Surrogate-model predictions

[estimated HSE06] wurtzite BeO (P63mc), Nb on Be's site next to a vacancy of Be: association energy (positive if bound) for (Nb_{Be}–V_{Be})²⁺ formed from Nb_{Be}³⁺ + V_{Be}⁻ = 2.45 eV
[surrogate HSE06] CuAu-I ordered InGaAs2 (P-4m2), Be substituting for In next to Mn substituting for In (Be_{In}–Mn_{In}), ordered alloy structure: association energy (positive if bound) for (Be_{In}–Mn_{In})²⁻ formed from Be_{In}⁻ + Mn_{In}⁻ = -0.28 eV
[ML-estimated HSE06] hafnium oxide HfO2 (Pca21), Lu substituting for Hf next to P substituting for O (Lu_{Hf}–P_{O}): association energy (positive if bound) for (Lu_{Hf}–P_{O})⁶⁺ formed from Lu_{Hf}⁻ + P_{O}⁷⁺ = 1.55 eV
[surrogate HSE06] 4H-SiC, B substituting for Si next to Li in an interstitial position (B_{Si}–Li_{i}): association energy (positive if bound) for (B_{Si}–Li_{i})⁰ formed from B_{Si}⁻ + Li_{i}⁺ = 1.28 eV
[ML-HSE06] alpha-Al2O3, Hf substituting for Al next to Ni substituting for Al (Hf_{Al}–Ni_{Al}): association energy (positive if bound) for (Hf_{Al}–Ni_{Al})⁻ formed from Hf_{Al}⁰ + Ni_{Al}⁻ = 1.33 eV
[ML-predicted HSE06] diamond cubic Si (Fd-3m), interstitial F next to interstitial Ni: association energy (positive if bound) for (F_{i}–Ni_{i})⁻ formed from F_{i}⁻ + Ni_{i}⁰ = 0.36 eV
[surrogate HSE06] zircon (ZrSiO4), Mg substituting for Si next to Be in an interstitial position (Mg_{Si}–Be_{i}): association energy (positive if bound) for (Mg_{Si}–Be_{i})⁺ formed from Mg_{Si}⁻ + Be_{i}²⁺ = 1.64 eV
[ML-estimated HSE06] 2H-MoS2 (P63/mmc), Al substituting for Mo next to C substituting for S (Al_{Mo}–C_{S}): association energy (positive if bound) for (Al_{Mo}–C_{S})²⁻ formed from Al_{Mo}²⁻ + C_{S}⁰ = 0.46 eV
[surrogate HSE06] gallium antimonide GaSb, N substituting for Sb next to W substituting for Ga (N_{Sb}–W_{Ga}): association energy (positive if bound) for (N_{Sb}–W_{Ga})⁰ formed from N_{Sb}⁰ + W_{Ga}⁰ = 0.47 eV
[ML-HSE06] 2H-WS2, In substituting for W next to La substituting for W (In_{W}–La_{W}): association energy (positive if bound) for neutral pair from neutral constituents = 1.09 eV
[estimated HSE06] β-Ga2O3 (C2/m), Ca on Ga's site next to Mg on Ga's site: association energy (positive if bound) for EF at midgap = -0.47 eV
[ML-estimated HSE06] argutite (GeO2), Mn substituting for Ge next to S substituting for O (Mn_{Ge}–S_{O}): association energy (positive if bound) for (Mn_{Ge}–S_{O})⁺ formed from Mn_{Ge}⁺ + S_{O}⁰ = 0.52 eV